Estimates, from a fitted model

Columns: ML-estimated Debye temperature [K]; ML-estimated average atomic volume [Å³]; ML-estimated nanoindentation hardness [GPa]; ML-estimated thermal conductivity [W/m·K]; ML-estimated Young's modulus [GPa]
Ta<sub>3</sub>Sb<sub>7</sub>, 305 23 4.8 11.3 180
ZnCaAsF, 349 17.8 3.9 2.66 80
Cu<sub>2</sub>MnBa<sub>2</sub>As<sub>2</sub>O<sub>2</sub>, 247 18.5 4.1 1.94 100
Au<sub>2</sub>Ge<sub>2</sub>Tb, 212 19.2 2.3 20.2 80
SmRu4Sb12, 262 23 4.7 2.30 130
Ni<sub>3</sub>Na<sub>2</sub>Ge<sub>5</sub>O<sub>14</sub>, 471 11.9 6.8 3.44 120
P21/c B4Ni, 894 7.5 25 38.9 370
In<sub>4</sub>Ba<sub>5</sub>Sb<sub>5</sub>, 168 36 2.0 0.95 48
P2<sub>1</sub>/m Bi<sub>2</sub>Cu<sub>2</sub>Ba, 175 25 1.8 12.1 53
R-3c Zn<sub>2.4</sub>Sr<sub>0.6</sub>Co<sub>2</sub>O<sub>6</sub>, 441 10.4 9 2.86 170
K12Sn8GeO4, 190 31 1.5 1.02 28
PtVAl, 337 15.0 6.1 10.8 180
Ce<sub>3</sub>ZrP<sub>3</sub>Pd<sub>3</sub>, 250 20 5.9 1.85 120
BaSn<sub>2.7</sub>In<sub>0.3</sub>, 179 32 1.8 7.1 47
Ni<sub>2</sub>Mn<sub>1.3</sub>In<sub>0.7</sub>, 291 13.8 3.4 25.1 120
AuLa<sub>3</sub>, 145 32 1.5 4.38 41
TmNi3B2, 479 11.1 13 29.7 260
BiCdBa, 152 35 1.3 1.17 49
Y<sub>0.05</sub>Gd<sub>0.95</sub>, 178 33 0.69 6.7 55
HNiRe, 417 9.0 8 26.8 290
I4/mmm Co<sub>2</sub>As<sub>2</sub>Sm, 323 16.2 4.8 13.1 150
SrGa0.34Al0.66Ge, 280 25 3.7 11.1 90
Mg<sub>3</sub>P<sub>0.2</sub>Bi<sub>1.8</sub>, 184 27 0.68 1.22 39
PrPd3Te4, 196 24 2.6 8.4 70
CdNi<sub>2</sub>Y, 271 17.4 4.3 30.2 110
SnAg<sub>2</sub>Ho<sub>2</sub>, 230 23 3.4 17.4 100
K2Ti3Ge3Sb3As2, 227 25 3.9 2.72 61
Ba5SiAg2As4Se14, 187 28 1.7 0.395 42
Pm-3n PtW<sub>3</sub>, 310 15.6 11 15.5 330
Rh<sub>3</sub>Ba<sub>4</sub>O<sub>10</sub>, 305 15.1 6.2 1.54 100
PdAl4, 432 16.3 5.6 37.9 140
BaNiP, 267 22 4.5 10.7 90